Task: estimate the ML-r²SCAN result for barium calcium carbonate (space group C2/c).
Answer: hole mass 3.11 m_e

Task: estimate the ML-r²SCAN result for amorphous B81Ti15P4 (remark: a learned potential made the glass; the modulus is about 15% above a fully relaxed glass's).
Answer: Young's modulus 247 GPa